Surrogate-model predictions

monoclinic hafnia, defect pair of the H interstitial and the Cu interstitial; ML-estimated HSE06; pairing energy (> 0 is attractive) for (Cu_i–H_i)× from Cu_i• + H_i′ 0.84 eV